LaPd4CuGa2 intermetallic (space group R-3m) by ML-DFT-r2SCAN → bandwidth of hyperbolic dispersion 0.00 eV
SrRh2Ga3 intermetallic (space group Cmcm) by ML-DFT-r2SCAN → real part ε1 of the complex permittivity for 633 nm light -6